ML-r²SCAN+rVV10 gives bilayer Pt2TlSe3 (remark: this method failed a lab check) a W_sep of 0.478 J/m².

ML-r²SCAN+rVV10 predicts that bilayer ThNI (remark: this method failed a lab check) has a W_sep of 0.277 J/m².

ML-r²SCAN+rVV10 predicts that Ta2WTe6 (2L) (remark: this method failed a lab check) has a W_sep of 0.365 J/m².

ML-r²SCAN+rVV10 gives bilayer HfTeS (remark: this method failed a lab check) a W_sep of 0.278 J/m².

ML-r²SCAN+rVV10 gives YSe3 (2L) (remark: this method failed a lab check) a W_sep of 0.372 J/m².

ML-r²SCAN+rVV10 predicts that bilayer FeOBr (remark: this method failed a lab check) has a W_sep of 0.232 J/m².

ML-r²SCAN+rVV10 predicts that CrO2F2 (2L) (remark: this method failed a lab check) has a W_sep of 0.248 J/m².

ML-r²SCAN+rVV10 gives Mo6AgSe6 (2L) (remark: this method failed a lab check) a W_sep of 0.360 J/m².